In4IrSc (#191) / ML-r²SCAN / imaginary part of the interband dielectric function at 1 eV 35
Sr3Al16Co3Rh11 (Pnnn) / ML-r²SCAN / imaginary part of the interband dielectric function at 1 eV 34
BaY4Fe5 (P4/mmm) / ML-r²SCAN / imaginary part of the interband dielectric function at 1 eV 28
HfScSr2O6 (#12) / ML-r²SCAN / imaginary part of the interband dielectric function at 1 eV 1.2
TaAu2 (Immm) / ML-r²SCAN / imaginary part of the interband dielectric function at 1 eV 25
Sc9LaGeAsS13 (#2) / ML-r2SCAN+rVV10 / imaginary part of the interband dielectric function at 1 eV 2.9
LaCa4Co (Pmma) / ML-r²SCAN / imaginary part of the interband dielectric function at 1 eV 31
Zr6Sc2N7 (#225) / ML-r²SCAN / imaginary part of the interband dielectric function at 1 eV 33
SnRhNi6 (#200) / ML-r²SCAN / imaginary part of the interband dielectric function at 1 eV 54
Sc3Ca2Sb (#12) / ML-r²SCAN / imaginary part of the interband dielectric function at 1 eV 29
SrY2Nb6Sn3Au6 (I-42m) / ML-r²SCAN / imaginary part of the interband dielectric function at 1 eV 26
La2Ge5 (#59) / ML-r²SCAN / imaginary part of the interband dielectric function at 1 eV 34
Au5SnAg5ZnMg8 (#123) / ML-r²SCAN / imaginary part of the interband dielectric function at 1 eV 41
ZnAg2Si2 (#12) / ML-r²SCAN / imaginary part of the interband dielectric function at 1 eV 27
SrZr4InO2 (P4/mbm) / ML-r²SCAN / imaginary part of the interband dielectric function at 1 eV 26
DyGe3IrPt4 (#12) / ML-r²SCAN / imaginary part of the interband dielectric function at 1 eV 30